Machine-learning estimates, not calculations

| crystal | functional | remark | interfacial work of separation [J m⁻²] |
|---|---|---|---|
| Zr (0001) on a VB (101) substrate | ML-estimated r2SCAN+rVV10 | this method has passed no lab check, and failed one on pairs that react | 4.2 |
| Hf(0001) on B-ended MgB2(0001) (aluminium diboride structure) | ML-estimated r2SCAN+rVV10 | this method has passed no lab check, and failed one on pairs that react | 7.7 |
| R-3m Bi(01-12) on Fm-3m VN(100) | ML-estimated r2SCAN+rVV10 | - | 0.9 |
| tetragonal SnO (001) grown on cubic CoCr2O4 (100) | ML-estimated r2SCAN+rVV10 | - | 0.9 |
| cubic NbC (100) grown on cubic BaSnO3 (100) | ML-estimated r2SCAN+rVV10 | this method failed a lab check: work of separation | 1.6 |
| orthorhombic HfTe5 (010) grown on fcc Ac (111) | ML-estimated r2SCAN+rVV10 | - | 1.7 |
| P4/mbm V3B2(201) on Fd-3m MgAl2O4(110) | ML-estimated r2SCAN+rVV10 | this method failed a lab check: work of separation | 2.3 |
| F-43m BP(110) on Fm-3m Xe(110) | ML-estimated r2SCAN+rVV10 | - | 0.2 |